| Crystal | Symmetry | Theory | Density of states effective mass for electrons [m0] |
|---|---|---|---|
| UTi₂Na₂P₆ | C2/m | ML-r²SCAN+rVV10 | 4 |